Surrogate-model predictions

{"compound": "C15 NdMg₂(110) on a hexagonal CrSi₂(101̄0) substrate", "method": "ML-estimated r²SCAN+rVV10", "remark": "this method failed a lab check: work of separation", "ideal work of separation [J m-2]": 3.1}
{"compound": "cubic Yb(111) on a cubic RbBr(100) substrate", "method": "ML-estimated r²SCAN+rVV10", "remark": "this method failed a lab check: work of separation", "ideal work of separation [J m-2]": 0.3}
{"compound": "P63/mmc Co(0001) on P6222 NbGe2(10-10)", "method": "ML-estimated r²SCAN+rVV10", "ideal work of separation [J m-2]": 3.3}
{"compound": "interface between TiN(001) and FeB-type ZrSi(210)", "method": "ML-estimated r²SCAN+rVV10", "remark": "this method has passed no lab check, and failed one on pairs that react", "ideal work of separation [J m-2]": 1.7}
{"compound": "Imm2 Cu2SnTe3(010) on Pm-3m YMg(110)", "method": "ML-estimated r²SCAN+rVV10", "ideal work of separation [J m-2]": 1.6}
{"compound": "hexagonal YCu₅(101̄0) on a rhombohedral ZnCO₃(101̄4) substrate", "method": "ML-estimated r²SCAN+rVV10", "remark": "this method failed a lab check: work of separation", "ideal work of separation [J m-2]": 1.4}
{"compound": "zircon-type TbPO₄(100) on an orthorhombic GeSe(100) substrate", "method": "ML-estimated r²SCAN+rVV10", "ideal work of separation [J m-2]": 0.3}
{"compound": "orthorhombic SrHfO₃(101) on a cubic Ge(100) substrate", "method": "ML-estimated r²SCAN+rVV10", "ideal work of separation [J m-2]": 1.1}
{"compound": "bcc Nb(100) on a cubic BN(110) substrate", "method": "ML-estimated r²SCAN+rVV10", "remark": "this method failed a lab check: work of separation", "ideal work of separation [J m-2]": 2.4}
{"compound": "face-centered cubic Ni(100) on a cubic CoGa(110) substrate", "method": "ML-estimated r²SCAN+rVV10", "ideal work of separation [J m-2]": 4}
{"compound": "orthorhombic CrB(111) on a hexagonal WC(101̄1) substrate", "method": "ML-estimated r²SCAN+rVV10", "ideal work of separation [J m-2]": 4.3}
{"compound": "orthorhombic V₃B₄(112) on a hexagonal MgB₂(0001) substrate", "method": "ML-estimated r²SCAN+rVV10", "ideal work of separation [J m-2]": 4.7}
{"compound": "cubic HoTl(100) on a B2 TiRe(111) substrate", "method": "ML-estimated r²SCAN+rVV10", "ideal work of separation [J m-2]": 3.9}
{"compound": "interface between Ce(001) and Ta-terminated TaN(101̄1) (tungsten carbide type)", "method": "ML-estimated r²SCAN+rVV10", "remark": "this method has passed no lab check, and failed one on pairs that react", "ideal work of separation [J m-2]": 3.2}
{"compound": "Fd-3m LuRh2(111) on I-42d ZnCN2(100)", "method": "ML-estimated r²SCAN+rVV10", "remark": "this method failed a lab check: work of separation", "ideal work of separation [J m-2]": 2.2}
{"compound": "interface between RuAl(110) and anti-anatase-type Mo₂N(001)", "method": "ML-estimated r²SCAN+rVV10", "remark": "this method has passed no lab check, and failed one on pairs that react", "ideal work of separation [J m-2]": 3.8}
{"compound": "cubic Ta₃Al₂C(110) on a monoclinic NbSe₃(001) substrate", "method": "ML-estimated r²SCAN+rVV10", "ideal work of separation [J m-2]": 2.3}
{"compound": "cubic BaO(100) on a tetragonal InGaSb₂(001) [zincblende (100)] substrate", "method": "ML-estimated r²SCAN+rVV10", "ideal work of separation [J m-2]": 0.8}
{"compound": "bcc Na(100) on a cubic LaPd₃(100) substrate", "method": "ML-estimated r²SCAN+rVV10", "ideal work of separation [J m-2]": 1.8}
{"compound": "tetragonal CdSnP₂(110) on a tetragonal PrSF(001) substrate", "method": "ML-estimated r²SCAN+rVV10", "ideal work of separation [J m-2]": 0.6}
{"compound": "bcc Li(100) on a cubic ScPd₃(100) substrate", "method": "ML-estimated r²SCAN+rVV10", "ideal work of separation [J m-2]": 2.7}
{"compound": "Pm-3m CoAl(111) on Pm-3m YB6(111)", "method": "ML-estimated r²SCAN+rVV10", "ideal work of separation [J m-2]": 3.3}
{"compound": "cubic ZrRu(110) on a cubic HfN(100) substrate", "method": "ML-estimated r²SCAN+rVV10", "ideal work of separation [J m-2]": 3.2}
{"compound": "hexagonal Hf(0001) on a CsCl-type HoHg(111) substrate", "method": "ML-estimated r²SCAN+rVV10", "ideal work of separation [J m-2]": 2.8}